Learned estimates of DFT results.

[an ML model of the study of a defect (r2SCAN+rVV10, against HSE06's band edges)] Cd2ZnTe3 (Cc), Zn-site Al (Al(Zn)) (remark: further charges may be stable): defect formation energy E_f (E_F at midgap, most favorable chemical potentials) = -0.06 eV
[an ML model of the study of a defect (r2SCAN, against HSE06's band edges)] Zr2ON2 (C2/m), interstitial Na (Na(i)) (remark: further charges may be stable): defect formation energy E_f (E_F at midgap, most favorable chemical potentials) = 1.70 eV
[ML-r2SCAN+rVV10 with HSE06 band edges] Be4TeSe3 (Pmm2), Se-site As (As(Se)), optimal growth conditions for forming the defect (remark: further charges may be stable): energy of defect formation with the Fermi level at the gap centre = 0.10 eV
[an ML model of the study of a defect (r2SCAN+rVV10, against HSE06's band edges)] PtGeSe (Pca2_1), interstitial H (H(i)) (remark: further charges may be stable): defect formation energy E_f (E_F at midgap, most favorable chemical potentials) = 1.47 eV
[ML-r2SCAN+rVV10 with HSE06 band edges] K2GeTe3 (I-4m2), interstitial Te (Te(i)), optimal growth conditions for forming the defect (remark: further charges may be stable): energy of defect formation with the Fermi level at the gap centre = 1.09 eV
[ML-r2SCAN with HSE06 band edges] SrBiMgTaO6 (Immm), missing Mg atom (V(Mg)), optimal growth conditions for forming the defect (remark: further charges may be stable): energy of defect formation with the Fermi level at the gap centre = 0.41 eV
[ML-r2SCAN with HSE06 band edges] SiP (P42/m), P vacancy, in the growth that favours it most (remark: further charges may be stable): energy of defect formation with the Fermi level at the gap centre = 2.66 eV
[ML-r2SCAN with HSE06 band edges] ErBi2O4Cl (P4/mmm), S on Cl's site, in the growth that favours it most (remark: further charges may be stable): energy of defect formation with the Fermi level at the gap centre = 0.72 eV
[an ML model of the study of a defect (r2SCAN+rVV10, against HSE06's band edges)] LuSbBr3 (P-3), Sb-site Sn (Sn(Sb)) (remark: further charges may be stable): defect formation energy E_f (E_F at midgap, most favorable chemical potentials) = 0.45 eV
[ML-r2SCAN+rVV10 with HSE06 band edges] TlIn5S8 (Cm), S-on-Tl antisite (S(Tl)), optimal growth conditions for forming the defect (remark: further charges may be stable): energy of defect formation with the Fermi level at the gap centre = 1.20 eV
[an ML model of the study of a defect (r2SCAN, against HSE06's band edges, with one trapped carrier's self-interaction removed)] La4SnS4 (Pa-3), La-site Ca (Ca(La)) (remark: further charges may be stable): defect formation energy E_f (E_F at midgap, most favorable chemical potentials) = 0.65 eV
[ML-r2SCAN with HSE06 band edges] Zn4Te3Se (P-4m2), interstitial Se (Se(i)), optimal growth conditions for forming the defect (remark: further charges may be stable): energy of defect formation with the Fermi level at the gap centre = 2.09 eV
[ML-r2SCAN with HSE06 band edges] LaVO4 (I4_1/a), interstitial O (O(i)), optimal growth conditions for forming the defect (remark: further charges may be stable): energy of defect formation with the Fermi level at the gap centre = 2.43 eV
[ML-r2SCAN with HSE06 band edges] 6H-Ba4Ta2O9 (P6_3/m), O-site F (F(O)), optimal growth conditions for forming the defect (remark: further charges may be stable): energy of defect formation with the Fermi level at the gap centre = -0.39 eV
[ML-r2SCAN with HSE06 band edges] Mg2ZnCdS4 (I-42m), Cd-on-Zn antisite (Cd(Zn)), optimal growth conditions for forming the defect (remark: further charges may be stable): energy of defect formation with the Fermi level at the gap centre = 0.01 eV
[an ML model of the study of a defect (r2SCAN, against HSE06's band edges)] HfTiO4 (P-1), interstitial H (H(i)) (remark: further charges may be stable): defect formation energy E_f (E_F at midgap, most favorable chemical potentials) = 0.21 eV
[ML-r2SCAN+rVV10 with HSE06 band edges] MgZnTe2 (P-4m2), Te-site B (B(Te)), optimal growth conditions for forming the defect (remark: further charges may be stable): energy of defect formation with the Fermi level at the gap centre = 2.83 eV
[ML-r2SCAN with HSE06 band edges] hexagonal Ag1 Ce3 Ge1 S7 (#173), Ce-on-Ge antisite defect, optimal growth conditions for forming the defect (remark: further charges may be stable): energy of defect formation with the Fermi level at the gap centre = 1.84 eV
[ML-r2SCAN+rVV10 with HSE06 band edges] CaTe (P6_3mc), Te-on-Ca antisite (Te(Ca)), optimal growth conditions for forming the defect (remark: further charges may be stable): energy of defect formation with the Fermi level at the gap centre = 1.56 eV
[ML-r2SCAN with HSE06 band edges] Mg2TaN3 (C2/m), Ta-site W (W(Ta)), optimal growth conditions for forming the defect (remark: further charges may be stable): energy of defect formation with the Fermi level at the gap centre = 0.40 eV
[ML-r2SCAN+rVV10 with HSE06 band edges] La3BeCrS7 (P6_3), S-site Sb (Sb(S)), optimal growth conditions for forming the defect (remark: further charges may be stable): energy of defect formation with the Fermi level at the gap centre = 1.92 eV
[ML-r2SCAN with HSE06 band edges] CaPtS3 (Pnma), missing S atom (V(S)), optimal growth conditions for forming the defect (remark: further charges may be stable): energy of defect formation with the Fermi level at the gap centre = 1.49 eV
[ML-r2SCAN with HSE06 band edges] GdY(PO4)2 (I-4m2), missing P atom (V(P)), optimal growth conditions for forming the defect (remark: further charges may be stable): energy of defect formation with the Fermi level at the gap centre = 4.67 eV
[an ML model of the study of a defect (r2SCAN, against HSE06's band edges)] AlGaCuSi (P-1), interstitial H (H(i)) (remark: further charges may be stable): defect formation energy E_f (E_F at midgap, most favorable chemical potentials) = 1.42 eV
[ML-r2SCAN with HSE06 band edges] Sr4CaO5 (I4/m), Sr-site Li (Li(Sr)), optimal growth conditions for forming the defect (remark: further charges may be stable): energy of defect formation with the Fermi level at the gap centre = 0.13 eV
[ML-r2SCAN+rVV10 with HSE06 band edges] C10H6Cl6N2Zn (P1), Cl vacancy, in the growth that favours it most (remark: further charges may be stable): energy of defect formation with the Fermi level at the gap centre = 1.80 eV
[ML-r2SCAN+rVV10 with HSE06 band edges] MgHgCd2S4 (I-42m), S-site Cl (Cl(S)), optimal growth conditions for forming the defect (remark: further charges may be stable): energy of defect formation with the Fermi level at the gap centre = 0.26 eV
[ML-r2SCAN with HSE06 band edges] KSbSe2 (C2/c), interstitial Sb (Sb(i)), optimal growth conditions for forming the defect (remark: further charges may be stable): energy of defect formation with the Fermi level at the gap centre = 1.67 eV
[ML-r2SCAN with HSE06 band edges] YIn7P12 (P6_3), In-site Al (Al(In)), optimal growth conditions for forming the defect (remark: further charges may be stable): energy of defect formation with the Fermi level at the gap centre = 0.07 eV
[ML-r2SCAN with HSE06 band edges] Cu2CdSnSe3S (Cm), S-site N (N(S)), optimal growth conditions for forming the defect (remark: further charges may be stable): energy of defect formation with the Fermi level at the gap centre = 2.93 eV
[ML-r2SCAN with HSE06 band edges] Cs2C2O4 (P2_1/c), O-site Cl (Cl(O)), optimal growth conditions for forming the defect (remark: further charges may be stable): energy of defect formation with the Fermi level at the gap centre = 2.73 eV